Machine-learning estimates (not calculations).

ML-r2SCAN+rVV10 gives the Ti2CCl2–single-layer GaS interface a W_ad (unrelaxed) of 0.2 J m-2.
ML-DFT (r2SCAN) gives LaMg9Al3 in #64 a bulk modulus K of 48 GPa.
ML-DFT (r2SCAN) gives KAgMgS2 in #13 an average lattice thermal conductivity κ_L at 300 K without isotope scattering (Boltzmann transport equation, r2SCAN) of 1.0 W/mK.
ML-hybrid DFT (HSE06) predicts that Ga2F2Cl in #2 has an estimated band-gap energy of 2.4 eV.
ML-r2SCAN+U predicts that NaBaAs3O9·3H2O in P-1 has a bulk modulus K of 34 GPa.
ML-DFT (r2SCAN) gives a (30-1) slab of Cr2TiS4 in #12 a surface formation energy of 0.7 J m-2.
ML-HSE06 with spin–orbit coupling predicts that an In0.625Ga0.375As/In0.625Al0.375As0.5625P0.4375 heterostructure, coherently strained to (001)-oriented InP (remark: this method failed a lab check) has a valence-band edge of the first layer above that of the second layer of 0.4 eV.
ML-r2SCAN with HSE06 band edges gives a tin substitutional on indium in Ba2InO3F in #129 (at the allowed chemical potentials that minimize its formation energy) (remark: further charges may be stable) a formation energy for E_F in the middle of the band gap of -0.1 eV.
ML-hybrid DFT (HSE06) gives a nitrogen substitutional on oxygen in La2Pd2O5 in #84 (remark: further charges may be stable) a (0/−) thermodynamic transition level above the valence band edge of 1.5 eV.
ML-r2SCAN with HSE06 band edges predicts that the ZrNi3/4H-SiC (0001) metal-semiconductor junction (remark: this method failed a lab check) has a Schottky barrier Φ_n of 1.5 eV.
ML-r2SCAN+rVV10 predicts that P4/nmm BiOCl(001) on R-3m KLaTe2(01-12) (remark: this method failed a lab check) has a work of separation of 0.2 J m-2.
ML-DFT (r2SCAN) gives a (110) slab of Sr3Zr3Ga5Si3Pd3 in #99 a r2SCAN-calculated adsorption energy E_ads for CO of -2.0 eV.
ML-DFT (r2SCAN) predicts that the (0001) surface of Au2InAlO4 in P-3m1 (from the bulk band edges) has an E_vac − E_VBM of 4.8 eV.
ML-hybrid DFT (HSE06) gives Mn5Si2O10 in #14 an estimated band-gap energy of 2.5 eV.
ML-r2SCAN with HSE06 band edges predicts that the indium vacancy in In2ScN3 in #36 (remark: further charges may be stable) has a (0/−) thermodynamic transition level above the valence band edge of 1.4 eV.
ML-r2SCAN+U gives Mo4PbW4S7O32 in #162 an E_f of -1.7 eV atom⁻¹.
ML-DFT (r2SCAN) gives ZrZnSi in Cmcm a G of 81 GPa.
ML-r2SCAN+rVV10 gives a cubic TaIr3 (100)/orthorhombic GdGaO3 (100) junction (remark: this method failed a lab check) a work of separation of 2.8 J m-2.
ML-hybrid DFT (HSE06) predicts that K2CdSnTeSeS2 in Cm has an estimated band-gap energy of 2.4 eV.
ML-DFT (r2SCAN) predicts that a dilute Sn impurity in Ti in #217 has a solution enthalpy referenced to the pure solute element of -1.2 eV.
ML-r2SCAN+rVV10 with HSE06 band edges gives P3221 SiO2(10-10) on R-3 La4Ti3O12(10-14) a valence-band edge of the film above that of the substrate of -1.5 eV.
ML-r2SCAN+U and HSE06 predicts that ZnMoF6 in #163 has an ion-clamped dielectric constant of 2.4.
ML-DFT (r2SCAN) gives MgCuP2 in #129 a G of 37 GPa.
an ML model of a dielectric-dependent hybrid with spin–orbit coupling predicts that a CaSnO3/Ba0.5Pb0.5Hf0.25Ti0.75O3 heterostructure, coherently strained to (001)-oriented SrTiO3 (remark: this method failed a lab check) has a valence-band edge of the first layer above that of the second layer of -1.7 eV.